Machine-learning estimates, not calculations

Formula	Method	Remark	Result
ZrRu(100) [Pm-3m] with a Pd<sub>4</sub>Se(001) [P-42<sub>1</sub>c] overlayer	ML-r2SCAN+rVV10	-	separation work 5.04 J/m^2
Sc(0001)/AlF<sub>3</sub>(10−10) (rhombohedral trifluoride type) stack	ML-r2SCAN+rVV10	this method failed a lab check: a work of adhesion's change between two substrates	ideal work of separation (W<sub>sep</sub>) 1.87 J/m^2
WS<sub>2</sub>(0001) [P6<sub>3</sub>/mmc] with a Nb<sub>2</sub>GaC(0001) [P6<sub>3</sub>/mmc] overlayer	ML-r2SCAN+rVV10	this method failed a lab check: work of separation	separation work 2.04 J/m^2
NdRhO<sub>3</sub>(001) [Pnma] with a ScPt(110) [Pm-3m] overlayer	ML-r2SCAN+rVV10	this method failed a lab check: work of separation	separation work 3.59 J/m^2
Fe(110) [Im-3m] with a SrAg<sub>5</sub>(0001) [P6/mmm] overlayer	ML-r2SCAN+rVV10	-	separation work 2.53 J/m^2
CsO(011) [Immm] with a Pd(100) [Fm-3m] overlayer	ML-r2SCAN+rVV10	this method failed a lab check: work of separation	separation work 0.61 J/m^2
CuZn(110)/V-terminated V<sub>2</sub>AlC(0001) (211 MAX type) stack	ML-r2SCAN+rVV10	this method has passed no lab check, and failed one on pairs that react	ideal work of separation (W<sub>sep</sub>) 4.09 J/m^2
ZnSiAs<sub>2</sub>(110) [I-42d] with a ScPtSb(110) [F-43m] overlayer	ML-r2SCAN+rVV10	-	separation work 1.41 J/m^2
YAlO<sub>3</sub>(001) [Pnma] with a Sn(101) [I4<sub>1</sub>/amd] overlayer	ML-r2SCAN+rVV10	this method failed a lab check: work of separation	separation work 0.66 J/m^2
ZnSe(110) [F-43m] with a SrAgP(10-10) [P6<sub>3</sub>/mmc] overlayer	ML-r2SCAN+rVV10	-	separation work 0.5 J/m^2
Fm-3m GdSb(100) on P4/mbm Mo3B2(201)	ML-r2SCAN+rVV10	-	separation work 2.6 J/m^2
Bi<sub>2</sub>GeO<sub>5</sub>(100) [Cmc2<sub>1</sub>] with a CaSb<sub>2</sub>O<sub>6</sub>(10-12) [P-31m] overlayer	ML-r2SCAN+rVV10	-	separation work 1.28 J/m^2